Surrogate-model predictions

| compound | symmetry | system | method | result |
|---|---|---|---|---|
| monoclinic ZrO2 | - | -1 state of substitutional Re on the Zr sublattice diffusing with a Zr vacancy | estimated r2SCAN | hopping barrier for long-range diffusion 3.32 eV |
| YOF | R-3m | Bi migration by the interstitial mechanism, rhombohedral, charge +5 | surrogate r2SCAN | migration enthalpy 2.82 eV |